Machine-learning estimates, not calculations

## β-DyH2 (111)/hexagonal CaAgAs (10-10)
ML-estimated r²SCAN+rVV10 results
remark: this method failed a lab check: work of separation
ideal work of separation (W_sep): 1.5 J m-2

## Mn5Si3-type Y5Si3 (0001)/trigonal SrZn2As2 (0001)
ML-estimated r²SCAN+rVV10 results
remark: this method failed a lab check: work of separation
ideal work of separation (W_sep): 1.9 J m-2

## tetragonal TiAl (001)/fcc Cu (100)
ML-estimated r²SCAN+rVV10 results
ideal work of separation (W_sep): 4 J m-2

## pyrochlore Bi2Ir2O7 (111)/C49 HfGe2 (010)
ML-estimated r²SCAN+rVV10 results
ideal work of separation (W_sep): 3.4 J m-2

## chalcopyrite CuInTe2 (103)/B1 LiF (100)
ML-estimated r²SCAN+rVV10 results
ideal work of separation (W_sep): 0.1 J m-2

## Pnma SrRuO3(100) on Pnnm PtO2(100)
ML-estimated r²SCAN+rVV10 results
remark: this method failed a lab check: work of separation
ideal work of separation (W_sep): 2.5 J m-2

## orthorhombic AuSn4 (010)/orthorhombic Te2SO7 (010)
ML-estimated r²SCAN+rVV10 results
remark: this method failed a lab check: work of separation
ideal work of separation (W_sep): 0.2 J m-2

## orthorhombic Zr3AlN (001)/cubic YPt3 (111)
ML-estimated r²SCAN+rVV10 results
ideal work of separation (W_sep): 3.7 J m-2

## cubic LuMg (100)/hexagonal AlN (10-10)
ML-estimated r²SCAN+rVV10 results
remark: this method failed a lab check: work of separation
ideal work of separation (W_sep): 2.5 J m-2

## cubic TmMg (110)/tetragonal NbAs (103)
ML-estimated r²SCAN+rVV10 results
ideal work of separation (W_sep): 2.7 J m-2

## Pnma Nb2C(201) on P63/mmc GaS(0001)
ML-estimated r²SCAN+rVV10 results
remark: this method failed a lab check: work of separation
ideal work of separation (W_sep): 1.4 J m-2

## film of Cu (111) on LaPO4 (010)
ML-estimated r²SCAN+rVV10 results
remark: this method failed a lab check: a work of adhesion's change between two substrates
separation work: 0.6 J m-2

## I4/mcm CuAl2(110) on Cmcm CrB(010)
ML-estimated r²SCAN+rVV10 results
ideal work of separation (W_sep): 4.4 J m-2

## CrSi2-type NbGe2 (0001)/tetragonal Cu2HgSiTe4 (110)
ML-estimated r²SCAN+rVV10 results
remark: this method failed a lab check: work of separation
ideal work of separation (W_sep): 1.2 J m-2

## cubic Nb3Ge (110)/cubic spinel ZnAl2S4 (110)
ML-estimated r²SCAN+rVV10 results
remark: this method failed a lab check: work of separation
ideal work of separation (W_sep): 2.3 J m-2

## Pnma PrScO3(001) on P4/nmm TmOI(001)
ML-estimated r²SCAN+rVV10 results
ideal work of separation (W_sep): 0.6 J m-2